At the ML-r2SCAN with HSE06 band edges level, SiGe(110) with a scandium monoselenide overlayer (remark: this method failed a lab check) shows a Schottky barrier Φ<sub>n</sub> of 0.84 eV.
According to ML-r2SCAN with HSE06 band edges, silicon(001) with a Ca<sub>5</sub>Sb<sub>3</sub> overlayer, with segregated Ga (remark: this method failed a lab check) has a Schottky barrier Φ<sub>n</sub> of 0.41 eV.